A machine-learned model estimated all of the following values to approximate the stated functional; they are not calculations or measurements. Some random noise has been added.

Checked the ML-DFT (r2SCAN) work of separation after relaxation for Cu (111)/orthorhombic perovskite-structured NaTaO$_3$ (010) with 0.80 ML of C between film and substrate (remark: not checked against measurements) and got 0.4 J/m².
With ML-r²SCAN+rVV10, the work of adhesion (energy per area to part the interface into relaxed surfaces, leaving the impurity where the energy is lower) for Ga$_2$O$_3$ (100) (β-gallia type) covered first with Zr at 8.9 atoms per nm² and then with Sn (100) (remark: this method failed a lab check: a work of adhesion's change between two substrates) is about 2.3 J/m².
In ML-r²SCAN+rVV10, the work of separation (relaxed separated slabs minus the joined interface, per unit area, with the impurity on its preferred side) associated with the CuAu (101)/rutile-structured SnO$_2$ (101) junction incorporating H at 0.20 monolayer coverage (remark: this method failed a lab check: a work of adhesion's change between two substrates) is about 1.32 J/m².
This section concerns the Ni (111)/monoclinic tungsten trioxide-structured WO$_3$ (010) junction incorporating 13.5 O atoms per square nanometre (remark: this method failed a lab check: a work of adhesion's change between two substrates), whose work of separation in ML-r²SCAN+rVV10 is about 0.7 J/m².
For reference, the ML-r²SCAN+rVV10 relaxed work of separation (cost per unit area of detaching the film, with the impurity on the more favourable face) for K (110) in contact with rhombohedral perovskite-structured LaAlO$_3$ (11$\bar{2}$0) across an interface containing a sheet density of 6.6e14 C atoms per cm² (remark: this method failed a lab check: a work of adhesion's change between two substrates) is about 0.22 J/m².
The work of separation after relaxation for the interface between W (110) and B-type pentoxide-structured Nb$_2$O$_5$ (111) containing C at an areal density of 13.9 nm^-2 (remark: this method failed a lab check: a work of adhesion's change between two substrates), according to ML-r²SCAN+rVV10, is 0.2 J/m².
The work of adhesion (energy per area to part the interface into relaxed surfaces, leaving the impurity where the energy is lower) for Sb (0001) in contact with rock salt-structured KCl (001) across an interface containing 4.1 P atoms per square nanometre (remark: this method failed a lab check: a work of adhesion's change between two substrates), according to ML-r²SCAN+rVV10, is about 0.3 J/m².
System: Cr (110) deposited over Cl at a dose of 4.7e14 cm^-2 on A-type sesquioxide-structured La$_2$O$_3$ (0001) (remark: not checked against measurements); functional: ML-DFT (r2SCAN); relaxed separation work (lower of the values for leaving the impurity on the film or on the substrate): 0.6 J/m².
Note on the Pb (111)/rock salt-structured MgO (110) junction incorporating Cr impurities at 5.4e14 cm⁻² (remark: not checked against measurements): relaxed separation work with ML-DFT (r2SCAN) is about 0.80 J/m².
The short answer is that the ML-DFT (r2SCAN) relaxed separation work (lower of the values for leaving the impurity on the film or on the substrate) for CrB-structured TaB (111) covered first with 12.3 P atoms per square nanometre and then with NiAl (110) (remark: not checked against measurements) is about 1.11 J/m².
ML-DFT (r2SCAN) puts the work of adhesion (energy per area to part the interface into relaxed surfaces, leaving the impurity where the energy is lower) for the Os (0001)/HfO$_2$ (101) (tetragonal zirconia type) junction incorporating 13.4 atoms of S per square nanometre (remark: not checked against measurements) at 0.07 J/m².
The entry for the In (101)/Al$_2$O$_3$ (0001) (corundum type) interface after the addition of Cl at 1/2 monolayer coverage (remark: not checked against measurements) records the ML-DFT (r2SCAN) relaxed separation energy per unit area as about 1.1 J/m².
Based on ML-DFT (r2SCAN), the relaxed work of separation for the TiN (001)/rutile-structured OsO$_2$ (110) interface after the addition of B at 0.40 monolayer coverage (remark: not checked against measurements) is estimated at 1.32 J/m².
